A machine-learned model estimated all of the following values to approximate the stated functional; they are not calculations or measurements. Some random noise has been added.

Entry for the Zn_Sn–H_O pair in α-tin monoxide: ML-predicted DFT-HSE06 binding energy of the complex for neutral defects (energy released on pairing) = about 1.0 eV.
Result for Sn on the Ge sublattice at the junction of Mo (bcc) and Ge(111) (remark: an idealized interface), ML-predicted DFT-r2SCAN level, segregation energy per dopant atom: -0.06 eV.
Entry for the (S_{C}–Ni_{i}) defect complex in 3C-SiC (F-43m, no. 216): ML-predicted DFT-HSE06 E_bind (neutral defects, positive = bound) = 0.62 eV.
The ML-predicted DFT-r2SCAN result for the interface segregation energy (referenced to the dopant inside the semiconductor, negative if the best interface site attracts it) of the N interstitial at the boundary between Si(111) and a film of RhSn₂ (remark: an idealized interface) is about -1.8 eV.
Modelling MoO₂(010) coated with Sb(0001), with 11.2 atoms/nm² of O at the boundary (remark: not checked against measurements) with ML-predicted DFT-r2SCAN, one finds that the separation energy per unit area (after relaxation, impurity kept on the side that minimizes the energy) is 0.1 J m⁻².
The ML-predicted DFT-HSE06 prediction for the interstitial trapping energy (energy before capture minus energy after, neutral charge states throughout) of the InV cluster in Si-I after capturing one Li atom in an interstitial position is 1.3 eV.
At the ML-predicted DFT-HSE06 level, the binding energy (neutral pair from neutral constituents, isolated defects minus complex) for the carbon-calcium pair (C_i–Ca_Si) in zinc-blende Si0.5Ge0.5 (an ordered alloy) is 1.94 eV.
Our ML-predicted DFT-HSE06 estimate of the pair binding energy for neutral defects (energy cost of separating the pair) for In on Si's site next to Ni on N's site in Si2N2O (Cmc21) is 1.7 eV.
ML-predicted DFT-HSE06 pairing energy (positive if bound) for neutral defects for the cobalt–nitrogen complex (Co_i–N_i) in zinc-blende SiGe (F-43m, no. 216, compositionally ordered alloy): about 1.0 eV.
The ML-predicted DFT-r2SCAN segregation energy (best interface site versus semiconductor bulk, negative values favour pile-up) for Ru at an interstitial site located at the Si(001)/GdSi₂ boundary (remark: an idealized interface) is -2.7 eV.
The ML-predicted DFT-HSE06 prediction for the binding energy (positive if they attract) (between neutral defects) of Pt on Si's site next to interstitial O in diamond cubic Si (Fd-3m) is -0.1 eV.
Next is the vacancy-dopant cluster Mg2SbV in diamond-cubic Ge (No. 227) (remark: all defects neutral), where ML-predicted DFT-HSE06 puts the overall binding energy at about 4.3 eV.
Result for the Au interstitial at the Rh₂Ge (Co2Si type)/SiGe(001) interface (remark: an idealized interface), ML-predicted DFT-r2SCAN level, interface segregation energy (lowest-energy interface site minus semiconductor bulk site): about -2.2 eV.
Note on an extra Hf atom on the monolayer and a single Hf atom replacing Te on neighbouring sites in ML MoTe₂ (remark: all defects neutral): defect-defect binding energy with ML-predicted DFT-HSE06 is 1.05 eV.
Applied to an extra Cl atom between lattice sites at the buried interface of Lu₃Si₅ (AlB2 type with ordered vacancies)-covered Ge(110) (remark: an idealized interface), ML-predicted DFT-r2SCAN gives the best-site segregation energy as about -4.4 eV.
System: a bromine–chlorine defect pair (Br(N)–Cl(i)) in c-BN; functional: ML-predicted DFT-HSE06; E_b (neutral pair from neutral constituents, energy cost of separating the pair): 3.6 eV.
In the ML-predicted DFT-r2SCAN description of the W(110)/La₂SiO₅(1̄01) junction incorporating O at a coverage of 0.52 ML (remark: not checked against measurements), the relaxed film-substrate work of separation is about 0.6 J m⁻².
According to ML-predicted DFT-HSE06, the binding energy of the complex (neutral pair from neutral constituents, energy cost of separating the pair) for a silver dopant on a silicon site neighboring a ruthenium dopant on a germanium site in zinc-blende SiGe (ordered alloy) equals 0.9 eV.
